Surrogate-model predictions

estimated r²SCAN+rVV10 gives Pnma Co2Si(100) on Pm-3n Mo3Ge(100) a work of separation of 5.54 J m-2.

estimated r²SCAN+rVV10 gives a Ti4O5(100) (I4/m)/Re(10-11) (P6_3/mmc) junction a work of separation of 4.07 J m-2.

estimated r²SCAN+rVV10 gives an Y2C3(100) (I-43d)/InGaAs2(001) (P-4m2) [zincblende (100)] junction (remark: this method failed a lab check: work of separation) a work of separation of 2.01 J m-2.

estimated r²SCAN+rVV10 gives a ThNi2(10-11) (P6/mmm)/Ta2O5(100) (C2/c) junction (remark: this method failed a lab check: work of separation) a work of separation of 1.71 J m-2.

estimated r²SCAN+rVV10 predicts that a CsPbF3(110) (Pm-3m)/SrBi2O4(100) (C2/m) junction has a work of separation of 0.22 J m-2.

estimated r²SCAN+rVV10 gives a TbMg(100) (Pm-3m)/NaBr(110) (Fm-3m) junction (remark: this method failed a lab check: work of separation) a work of separation of 0.79 J m-2.

estimated r²SCAN+rVV10 gives Pm-3m Sr3SnO(110) on P2/c ScTaO4(010) (remark: this method failed a lab check: work of separation) a work of separation of 0.94 J m-2.

estimated r²SCAN+rVV10 gives a TaMoN(001) (P4/nmm)/Ir3Ge7(100) (Im-3m) junction a work of separation of 1.72 J m-2.

estimated r²SCAN+rVV10 predicts that a Fe3Si(111) (Fm-3m)/K2PdCl4(100) (P4/mmm) junction (remark: this method failed a lab check: work of separation) has a work of separation of 1.02 J m-2.

estimated r²SCAN+rVV10 predicts that a RbTmO2(0001) (R-3m)/MgAl2O4(111) (Fd-3m) junction has a work of separation of 1.16 J m-2.

estimated r²SCAN+rVV10 predicts that a K2O(111) (Fm-3m)/Ca2AsI(0001) (R-3m) junction has a work of separation of 0.26 J m-2.

estimated r²SCAN+rVV10 predicts that a SrGa4(112) (I4/mmm)/PrCd(100) (Pm-3m) junction has a work of separation of 1.98 J m-2.

estimated r²SCAN+rVV10 predicts that an Y3GaO6(110) (Cmc2_1)/BaMg2P2(10-11) (P-3m1) junction has a work of separation of 1.03 J m-2.

estimated r²SCAN+rVV10 gives an Al(100) (Fm-3m)/LaSb(100) (Fm-3m) junction a work of separation of 1.19 J m-2.

estimated r²SCAN+rVV10 predicts that a NbRh3(100) (Pm-3m)/Zr3Te(100) (I-4) junction has a work of separation of 4.03 J m-2.

estimated r²SCAN+rVV10 gives a ZrRh3(111) (Pm-3m)/PrMg2(111) (Fd-3m) junction a work of separation of 3.28 J m-2.

estimated r²SCAN+rVV10 gives a WSe2(0001) (P6_3/mmc)/ZrS2(0001) (P-3m1) junction a work of separation of 0.32 J m-2.

estimated r²SCAN+rVV10 gives an Ag(100) (Fm-3m)/FeAl6(001) (Cmcm) junction a work of separation of 2.07 J m-2.

estimated r²SCAN+rVV10 predicts that Fm-3m YH2(110) on Im-3m Ta(110) has a work of separation of 2.15 J m-2.

estimated r²SCAN+rVV10 predicts that a TaIrTe4(001) (Pmn2_1)/Bi2Ru2O7(111) (Fd-3m) junction has a work of separation of 0.75 J m-2.

estimated r²SCAN+rVV10 predicts that a Hf(0001) (P6_3/mmc)/ThRh3(100) (Pm-3m) junction has a work of separation of 5.97 J m-2.

estimated r²SCAN+rVV10 gives a Ba3SnO(110) (Pm-3m)/NiS(11-20) (R3m) junction a work of separation of 1.68 J m-2.

estimated r²SCAN+rVV10 predicts that a ScGe2(010) (Cmcm)/Co2MnSi(211) (Fm-3m) junction has a work of separation of 3.39 J m-2.

estimated r²SCAN+rVV10 predicts that a Sb2Te2Se(0001) (R-3m)/BaMg2P2(0001) (P-3m1) junction has a work of separation of 0.56 J m-2.